At the ML-r²SCAN level, Ba2YSbO6 in P2_1 shows a predicted band gap of 4.7 eV.
At the ML-r²SCAN level, SrRh4B4 in P4_2/n shows a predicted band gap of 0.0 eV.